Estimates, from a fitted model

# ML-estimated thermal conductivity λ [W/m·K]; ML-estimated volume per atom V₀ [Å³ per atom]
Er2Mg2CoGe3 = 11.5 19.12
Cs3As7Pb2O21 = 1.36 17.22
BeSiP2 = 65 16.54
NiSH4O5 = 2.76 8.95
Pb2Er2O7 = 1.55 13.42
TiCdAs2 = 4.03 23.0
CEr2N2O2 = 5.5 13.64
TaGaSiO6 = 4.61 11.47